## Rb2Hg2PdBr8 (space group C2/m, #12)
ML-r2SCAN+rVV10 results
mean electron effective mass: 1.92 m_e

## CsDySeS (space group P63mc, #186)
ML-r2SCAN+rVV10 results
mean electron effective mass: 0.49 m_e

## Na2SrCeO4 (space group P2/m, #10)
ML-r²SCAN results
mean electron effective mass: 36 m_e

## C6H12CaN4O9S2 (space group P-1, #2)
ML-r2SCAN+rVV10 results
mean electron effective mass: 8.8 m_e

## As2PbS4 (space group C2/m, #12)
ML-r2SCAN+rVV10 results
mean electron effective mass: 0.33 m_e

## LiTlPtSe2 (space group Imm2, #44)
ML-r2SCAN+rVV10 results
mean electron effective mass: 0.39 m_e

## CaPb5Se6 (space group C2/m, #12)
ML-r2SCAN+rVV10 results
mean electron effective mass: 0.187 m_e

## NaCrP2Se6S (space group C2, #5)
ML-r2SCAN+rVV10 results
mean electron effective mass: 2.07 m_e